Estimated by a model fitted to DFT

Pm-3m RbGeI3(110) on R-3m RbErO2(0001) | ML-predicted r²SCAN+rVV10 | work of separation per unit area 0.26 J m⁻²
Im-3m Fe (111) with an Immm V3B4 (001) overlayer | ML-predicted r²SCAN+rVV10 | work of separation per unit area 4.92 J m⁻²
C2/m Ti8Se3(001) on Pm-3m TlBr(110) | ML-predicted r²SCAN+rVV10 (remark: this method failed a lab check: work of separation) | work of separation per unit area 1.25 J m⁻²
Pm-3m RuAl (111) with a P4/nmm ZrSiSe (001) overlayer | ML-predicted r²SCAN+rVV10 | work of separation per unit area 1.95 J m⁻²
Fm-3m Co (111) with a Fd-3m TiW (110) [bcc (110)] overlayer | ML-predicted r²SCAN+rVV10 | work of separation per unit area 5.28 J m⁻²
P4/mmm PdHg(111) on Pa-3 MgSe2(110) | ML-predicted r²SCAN+rVV10 (remark: this method failed a lab check: work of separation) | work of separation per unit area 1.39 J m⁻²
Pm-3m Ni3Ge(111) on Fm-3m Ni(111) | ML-predicted r²SCAN+rVV10 | work of separation per unit area 4.49 J m⁻²
P-3m1 MgBr2 (0001) with a P63/mmc Ta2GaC (0001) overlayer | ML-predicted r²SCAN+rVV10 (remark: this method failed a lab check: work of separation) | work of separation per unit area 0.19 J m⁻²
Cmce Ga (111) with a Fm-3m Ag (110) overlayer | ML-predicted r²SCAN+rVV10 | work of separation per unit area 1.84 J m⁻²
P63/mcm Sc5Ge3 (0001) with a P-6m2 ZrTe (11-20) overlayer | ML-predicted r²SCAN+rVV10 | work of separation per unit area 1.98 J m⁻²
P42/mnm IrO2(100) on F-43m ZrCoBi(110) | ML-predicted r²SCAN+rVV10 (remark: this method failed a lab check: work of separation) | work of separation per unit area 4.02 J m⁻²
P63/mmc ScTe (10-11) with a P-3m1 Co2AlSi2 (01-11) overlayer | ML-predicted r²SCAN+rVV10 | work of separation per unit area 2.2 J m⁻²
Cmcm LaRh (111) with a P-3m1 Ta2C (01-11) overlayer | ML-predicted r²SCAN+rVV10 | work of separation per unit area 2.95 J m⁻²
Pna21 ZnGeN2 (100) with a P21212 Pd7Se4 (110) overlayer | ML-predicted r²SCAN+rVV10 (remark: this method failed a lab check: work of separation) | work of separation per unit area 1.72 J m⁻²
I4/mmm Pa(110) on P63/mmc Nb2GaC(0001) | ML-predicted r²SCAN+rVV10 | work of separation per unit area 4.38 J m⁻²
R-3m RbTmO2 (0001) with a F-43m CdTe (111)A overlayer | ML-predicted r²SCAN+rVV10 | work of separation per unit area 0.24 J m⁻²
I41/amd MoB(001) on F-43m InSb(100) | ML-predicted r²SCAN+rVV10 (remark: this method failed a lab check: work of separation) | work of separation per unit area 1.66 J m⁻²
NiAl(110) on N-ended Ti3AlN(111) (antiperovskite structure) | ML-predicted r²SCAN+rVV10 (remark: this method has passed no lab check, and failed one on pairs that react) | interface separation energy 2.76 J m⁻²
Pm-3m PbTiO3 (100) with a F-43m BeTe (110) overlayer | ML-predicted r²SCAN+rVV10 | work of separation per unit area 0.69 J m⁻²
Pnma Pd3B (001) with a P6/mmm TaB2 (0001) overlayer | ML-predicted r²SCAN+rVV10 | work of separation per unit area 4.38 J m⁻²
Fm-3m LaN (100) with an I41/amd WB (001) overlayer | ML-predicted r²SCAN+rVV10 (remark: this method failed a lab check: work of separation) | work of separation per unit area 1.56 J m⁻²
F-43m CuBr(111)A on R-3m NaLuS2(0001) | ML-predicted r²SCAN+rVV10 | work of separation per unit area 0.48 J m⁻²
P4/mbm Mo3B2 (100) with a Pbcn Mo2C (111) overlayer | ML-predicted r²SCAN+rVV10 | work of separation per unit area 5.13 J m⁻²
Sb (0001) bonded to TaC (110) (rock salt structure) | ML-predicted r²SCAN+rVV10 (remark: this method has passed no lab check, and failed one on pairs that react) | interface separation energy 1.49 J m⁻²